Task: estimate the ML-r2SCAN+rVV10 shifted to the HSE06 gap result for KTlCeBr6 (space group P-31c).
Answer: ideal PCE at 0.5 μm absorber thickness (direct transitions only) 18.7 %

Q: What does ML-r2SCAN shifted to the HSE06 gap give for ZnGeF4 (space group P1)?
A: The ideal PCE at 0.5 μm absorber thickness (direct transitions only) is 0.0 %.

Task: estimate the ML-r2SCAN+rVV10 shifted to the HSE06 gap result for C19H12O2S (space group P-1).
Answer: ideal PCE at 0.5 μm absorber thickness (direct transitions only) 5.7 %

Q: What does ML-r2SCAN+U shifted to the HSE06 gap give for MnAlBO5 (space group P4/nmm)?
A: The ideal PCE at 0.5 μm absorber thickness (direct transitions only) is 4.6 %.

Q: What does ML-r2SCAN shifted to the HSE06 gap give for Rb4Ba3RaPu4O16 (space group C2/c)?
A: The ideal PCE at 0.5 μm absorber thickness (direct transitions only) is 7.1 %.

Q: What does ML-r2SCAN shifted to the HSE06 gap give for Li5NBr2 (space group R-3m)?
A: The ideal PCE at 0.5 μm absorber thickness (direct transitions only) is 1.6 %.

Task: estimate the ML-r2SCAN+rVV10 shifted to the HSE06 gap result for KRb3Ag2Sb2 (space group Pm).
Answer: ideal PCE at 0.5 μm absorber thickness (direct transitions only) 16.5 %

Task: estimate the ML-r2SCAN+U shifted to the HSE06 gap result for Nb4SiGe3Bi4O24 (space group Cmm2).
Answer: ideal PCE at 0.5 μm absorber thickness (direct transitions only) 0.0 %

Q: What does ML-r2SCAN shifted to the HSE06 gap give for NaZrF5 (space group P21/c)?
A: The ideal PCE at 0.5 μm absorber thickness (direct transitions only) is 0.0 %.

Task: estimate the ML-r2SCAN shifted to the HSE06 gap + SOC result for NaNpScO6 (space group P-31c).
Answer: ideal PCE at 0.5 μm absorber thickness (direct transitions only) 10.3 %

Task: estimate the ML-r2SCAN+rVV10 shifted to the HSE06 gap result for C16H15AgCl4O3S (space group P-1).
Answer: ideal PCE at 0.5 μm absorber thickness (direct transitions only) 0.3 %

Q: What does ML-r2SCAN+rVV10 shifted to the HSE06 gap give for CaMg2Ga13Bi3As12 (space group P-3m1)?
A: The ideal PCE at 0.5 μm absorber thickness (direct transitions only) is 6.5 %.

Q: What does ML-r2SCAN shifted to the HSE06 gap give for RuBO3 (space group R-3c)?
A: The ideal PCE at 0.5 μm absorber thickness (direct transitions only) is 16.1 %.

Task: estimate the ML-r2SCAN shifted to the HSE06 gap result for RbPrCu2F8 (space group Cm).
Answer: ideal PCE at 0.5 μm absorber thickness (direct transitions only) 0.0 %

Task: estimate the ML-r2SCAN+rVV10 shifted to the HSE06 gap result for BaRuBr6 (space group C2/c).
Answer: ideal PCE at 0.5 μm absorber thickness (direct transitions only) 25.6 %

Q: What does ML-r2SCAN shifted to the HSE06 gap give for CaTi2O5 (space group Pmmn)?
A: The ideal PCE at 0.5 μm absorber thickness (direct transitions only) is 0.0 %.

Q: What does ML-r2SCAN+rVV10 shifted to the HSE06 gap give for Sn6AsP3S12 (space group Pca21)?
A: The ideal PCE at 0.5 μm absorber thickness (direct transitions only) is 18.6 %.

Task: estimate the ML-r2SCAN+U shifted to the HSE06 gap result for Sm2DyV2AsO12 (space group C2/c).
Answer: ideal PCE at 0.5 μm absorber thickness (direct transitions only) 0.0 %

Q: What does ML-r2SCAN shifted to the HSE06 gap give for Fe6SO12 (space group R-3)?
A: The ideal PCE at 0.5 μm absorber thickness (direct transitions only) is 2.6 %.

Q: What does ML-r2SCAN shifted to the HSE06 gap give for Sr2Pu2O7 (space group Imma)?
A: The ideal PCE at 0.5 μm absorber thickness (direct transitions only) is 7.6 %.

Q: What does ML-r2SCAN shifted to the HSE06 gap give for Li2Cd(CO3)2 (space group R-3)?
A: The ideal PCE at 0.5 μm absorber thickness (direct transitions only) is 0.0 %.

Task: estimate the ML-r2SCAN+rVV10 shifted to the HSE06 gap result for C8H3FOSe2 (space group P21/c).
Answer: ideal PCE at 0.5 μm absorber thickness (direct transitions only) 8.8 %

Task: estimate the ML-r2SCAN+rVV10 shifted to the HSE06 gap result for C4H13N3BaO6P2 (space group P-1).
Answer: ideal PCE at 0.5 μm absorber thickness (direct transitions only) 0.0 %

Task: estimate the ML-r2SCAN+rVV10 shifted to the HSE06 gap result for Na3AlSe3 (space group P21/c).
Answer: ideal PCE at 0.5 μm absorber thickness (direct transitions only) 0.4 %